Estimates, from a fitted model

For each compound: ML-estimated fundamental band gap [electron-volts]; ML-estimated characteristic Debye temperature [K]; ML-estimated enthalpy of formation [eV/atom]; ML-estimated thermal expansion coefficient [ppm/K]; ML-estimated volume per atom [Å³/atom]
K0.41Na0.59Be2BO3F2: 8.03, 542, -3.06, 17.5, 11.1
Ba0.5Sr0.5Nd2PdO5 (P4/mbm): 2.63, 368, -2.94, 10.6, 14.6
MnCs22H34O12F12: 3.73, 165, -1.47, 28.6, 18.3
Zn25Ba6Se27: 2.45, 245, -1.13, 13.1, 24
Sn3CaSrBaO9: 4.05, 515, -2.60, 9.4, 13.2
Al1.7Ag0.46Se2.54: 2.96, 240, -0.94, 8.1, 24
AgCd3AsSe6: 1.30, 177, -0.40, 9.5, 26
GaP0.91Sb0.09: 1.98, 417, -0.47, 5.1, 21
CuIn0.95Al0.05Se2: 1.06, 224, -0.54, 8.4, 24
La4Cd0.2Fe0.8Sb2S10: 1.11, 257, -1.63, 11.7, 23
AgNb2AsS10: 1.66, 238, -0.55, 15.6, 22
Zn0.98Fe0.02O: 3.33, 422, -1.80, 4.4, 12.0
CsTl2TeS6: 2.01, 150, -0.40, 24.4, 29
ZrPH3: 1.85, 461, -0.56, 12.1, 11.0
GaN0.89As0.11: 2.39, 577, -0.61, 4.5, 12.4
Cs2TeF4.2Cl1.8: 3.99, 133, -2.23, 38.2, 26
BiAlS3: 1.64, 227, -0.80, 11.6, 23
Rb2BaNb1.2Ti0.8Se11: 1.22, 176, -1.02, 22.3, 29
WFe2S2O10 (#62): 2.67, 397, -1.70, 10.4, 12.5
FeO2S2N2: 2.39, 285, -0.40, 15.9, 16.9
Nd3GeBi3As6S26: 1.66, 222, -0.58, 13.2, 24
RuC2S2O2: 2.54, 213, -0.54, 18.6, 18.7
ZnDyRbS3 (#63): 3.28, 237, -1.76, 18.3, 25
GaMg2AgTe4 (#121): 1.87, 187, -0.65, 6.0, 31
In0.2Ga0.8P: 2.24, 405, -0.48, 5.2, 21
FeK0.02Cs0.98Te2: 0.61, 139, -0.63, 24.0, 37
InP0.79Sb0.21: 0.91, 269, -0.29, 4.8, 27
Li0.8Zn0.37Ge1.63Al0.2N3: 3.68, 633, -0.58, 6.4, 11.2
FeSi2BiO7: 2.60, 435, -2.35, 7.1, 12.6
Cd0.9Mn0.1Br2: 4.13, 150, -1.08, 24.9, 29
Zn0.74Sn0.26Se: 1.70, 223, -0.66, 9.7, 25
Cs3Sb0.9In1.1Cl9: 3.25, 155, -1.70, 32.6, 32